Estimated by a model fitted to DFT

{"compound": "MnTiO3(0001) (R-3)/SrCaGe(100) (Pnma)", "method": "estimated r2SCAN+rVV10", "W_sep [J m⁻²]": 1.84}